Surrogate-model predictions

Compound & Case & Theory & Result \\
\hline
4H-SiC & nearest-neighbor pair of a missing silicon atom and a Cu_Si substitution & ML-predicted HSE06 & binding energy (positive if they attract) (Cu_Si(-1) + v_Si(0) → Cu_Si–v_Si(-1)) 0.73 eV \\
monoclinic HfO2 & extra Hf atom between lattice sites directly beside the Mn_Hf substitutional defect & ML-HSE06 & binding energy with the Fermi level at mid-gap 3.52 eV \\